Estimates for ideal, clean interfaces

Formula, Functional, Ideal work of separation [J/m^2]
Sc2Si2O7 (110)/KMnF3 (111), estimated r2SCAN+rVV10, 1.1